Estimated by a model fitted to DFT

| Crystal | Functional | Remark | Work of separation [J m-2] |
|---|---|---|---|
| P-3m1 Ta2C (01-11)/Pm-3m YAg (100) | ML-r²SCAN+rVV10 | - | 2.86 |
| Fm-3m HgPo (110)/Pm-3m Po (100) | ML-r²SCAN+rVV10 | - | 0.75 |
| Sc (0001) deposited on Nb-terminated aluminium diboride-type NbB2 (0001) | ML-r²SCAN+rVV10 | this method has passed no lab check, and failed one on pairs that react | 4.05 |
| R-3m NaYS2 (0001)/P-3m1 Nd2O2S (0001) | ML-r²SCAN+rVV10 | - | 0.6 |
| Im-3m Na (110)/Pm-3m MgAu (111) | ML-r²SCAN+rVV10 | - | 1.36 |
| P-4m2 Ga2AsP (100) [zincblende (110)]/Fm-3m KBr (100) | ML-r²SCAN+rVV10 | - | 0.24 |
| Pm-3m YPd3(100) on P6/mmm AlB2(10-11) | ML-r²SCAN+rVV10 | - | 3.47 |
| R-3m CaCN2(01-12) on Pa-3 FeS2(100) | ML-r²SCAN+rVV10 | - | 0.54 |
| P4/mmm TiAl (001)/Pm-3n Nb3Ge (100) | ML-r²SCAN+rVV10 | - | 4.05 |
| I4/mcm Zr2Ni (211)/R-3m MoB2 (10-11) | ML-r²SCAN+rVV10 | - | 5.53 |
| C2/m Sc2Si2O7 (010)/Fm-3m NaCl (110) | ML-r²SCAN+rVV10 | - | 0.74 |
| Pnma NiGe (001)/P6/mmm LaZn5 (10-10) | ML-r²SCAN+rVV10 | - | 2.74 |
| Au (001) deposited on B-terminated aluminium diboride-type ScB2 (11−21) | ML-r²SCAN+rVV10 | this method has passed no lab check, and failed one on pairs that react | 2.79 |
| Ta(110) on BaF2(110) (fluorite structure) | ML-r²SCAN+rVV10 | this method failed a lab check: a work of adhesion's change between two substrates | 0.69 |
| C2/c Y2GeO5 (10-1)/C2/c Y2SiO5 (10-1) | ML-r²SCAN+rVV10 | - | 2.17 |
| Cmcm LaRh(001) on Cmce Ga(100) | ML-r²SCAN+rVV10 | - | 2.31 |
| P-4m2 AlInP2 (100) [zincblende (110)]/Immm Sr2PdO3 (001) | ML-r²SCAN+rVV10 | - | 0.94 |
| Fd-3m LuIr2 (110)/Pm-3m LaZn (110) | ML-r²SCAN+rVV10 | - | 3.76 |
| P-31m Ta2N (0001)/P6322 BaAl2O4 (10-10) | ML-r²SCAN+rVV10 | this method failed a lab check: work of separation | 2.54 |
| Ce (001) deposited on Sc-terminated aluminium diboride-type ScB2 (0001) | ML-r²SCAN+rVV10 | this method has passed no lab check, and failed one on pairs that react | 2.06 |
| P63/mmc Be (0001)/Pm-3m ScF3 (100) | ML-r²SCAN+rVV10 | this method failed a lab check: work of separation | 0.5 |
| P42/mnm MoO2(100) on Cmcm Ca3VN3(010) | ML-r²SCAN+rVV10 | this method failed a lab check: work of separation | 1.48 |
| P-6m2 WN (0001)/R-3m Ba3Nb2O8 (0001) | ML-r²SCAN+rVV10 | this method failed a lab check: work of separation | 0.87 |
| Pm-3m SrMg (100)/P213 PdGa (110) | ML-r²SCAN+rVV10 | - | 2.67 |
| Fm-3m LiF(100) on Pm-3m CsCl(100) | ML-r²SCAN+rVV10 | - | 0.19 |
| Pm-3m TmAu(110) on Pm-3m TiTc(110) | ML-r²SCAN+rVV10 | - | 3.21 |
| P-3m1 MgO2H2 (0001)/C2/m Y2Si2O7 (010) | ML-r²SCAN+rVV10 | - | 1.29 |
| Pm-3m YPd3 (100)/P42/mnm MgSb2O6 (100) | ML-r²SCAN+rVV10 | this method failed a lab check: work of separation | 2.71 |
| Im-3m Fe(100) on Pm-3m NiAl(110) | ML-r²SCAN+rVV10 | - | 3.61 |
| P63/mmc Cd (10-10)/Fm-3m CaF2 (110) | ML-r²SCAN+rVV10 | this method failed a lab check: work of separation | 0.4 |
| Pm-3m HfIr3 (110)/Pnma PtSi (100) | ML-r²SCAN+rVV10 | - | 4.75 |
| Fm-3m Cu (110)/P21/m NbSe3 (001) | ML-r²SCAN+rVV10 | - | 1.65 |